Estimates, from a fitted model

# ML-estimated band gap energy [eV]; ML-estimated coefficient of thermal conductivity [W/(m K)]; ML-estimated shear modulus [GPa]; ML-estimated volume per atom [Å³ per atom]
LaSe12: 1.60 0.60 10 27.9
K$_{1.98}$Tl$_{0.02}$Ag$_{3}$Sb$_{3}$S$_{7}$: 2.06 0.55 11 25.2
CsGdSe$_{2}$: 3.07 1.41 22 32.8
NdAlMoO$_{6}$: 3.43 2.96 57 12.41
Ca$_{3}$Al$_{1.2}$Ga$_{0.8}$N$_{4}$: 3.25 3.28 68 13.69
Li$_{0.12}$Rb$_{0.88}$AsSe$_{2}$: 1.70 0.69 9 30.7
Al$_{2}$BeSe$_{4}$: 3.76 5.4 31 22.0
ordered Ca$_{3}$Ga$_{2}$MoAs$_{5.5}$P$_{0.5}$: 0.85 1.60 31 22.2
Ba$_{3}$Si$_{0.8}$Ge$_{0.2}$O (Imma, #74): 0.53 0.55 20 30.8
BiIMnO5: 2.61 1.08 28 15.32
Cu$_{3}$Bi$_{6}$S$_{9.8}$Se$_{0.2}$I: 0.73 0.487 20 24.0
ZnAgAsS$_{4}$: 2.11 0.92 18 21.6
Na$_{4}$BeSb$_{2}$: 1.53 2.06 10 29.3
CuC32O8F16: 2.32 2.80 5.7 12.51
NaCl0.99Br0.01: 8.35 5.4 14 22.5
TiCu2O4: 2.01 3.55 52 10.76
CdGa$_{4}$Sb$_{4}$S (R3m, #160): 0.79 4.15 28 27.7
EuSO4 (P21/c): 3.72 4.19 39 12.46
Ga$_{1.1}$Sb$_{0.9}$Te$_{0.06}$: 0.72 8.0 31 28.0
Zn0.8Ni0.2Er2S4: 2.20 1.83 32 21.9
Te$_{0.6}$InSe$_{0.4}$Cl: 2.41 0.86 10 30.6
Sr$_{3}$Cu$_{2}$(ClO$_{2}$)$_{2}$ (I4/mmm, #139): 1.45 3.13 43 16.03
CdSb$_{0.1}$Bi$_{0.9}$Se$_{2}$I: 1.44 0.467 15 29.1
In$_{0.01}$Ga$_{0.99}$P: 2.26 52 54 20.4